Estimates, from a fitted model

# ML-estimated E_g [eV]
Zn0.04Mg0.96Te 3.4
I4KO12Sc [P-1, #2] 4.3
La2Ag2Ga2S3Cl8 3.5
Zn0.95Cd0.05S [F-43m, #216] 3.5
O6Sn3Te 2.8
Sn0.3Pb0.7O2 1.7
BiOCl0.21Br0.79 2.8
AgBi0.8Sb0.2Te2 0.24
AgP2PrSe6 1.9
NaAl0.2Ga0.8Ge3Se8 2.4
Ba2InPrSe5 2.2
Ba3In1.4Fe0.6P4O16 2.9
O6Se2Si 5.8
Sn0.43Ge0.57Te 0.45
Li2S6Si2Zn 4.1
NbAlS0.86Se1.14 1.1
Yb0.1Ca0.9N 1.2
BeCu2S4Si 3.4
strontium trisulfide (SrS3) 2.5
Cr1.61V0.39O3 2.1
Br8CoSeTe4 1.6
BaTa1.94Nb0.06V2O11 2.4
As3PbRbS6 2.0
MnO9Ru2Si2 1.7
LiTe0.7Ti0.3O4 3.5
Mg0.2Sc2Hg0.8Se4 1.2
Ca4SSb2 1.4
BiF2Te 1.2
YMn4ClO15 2.3
As4Bi4HgS 0.51
Cd0.78Hg0.22Te 0.78
CdHfS4Sr 2.5